# Predictions of a model fitted to DFT for real and hypothetical materials (not calculations)

We ran ML-r2SCAN+U on the (100) face of manganese(II) metavanadate [P4₂/mnm, No. 136] and found that its surface energy σ is 0.8 J/m^2.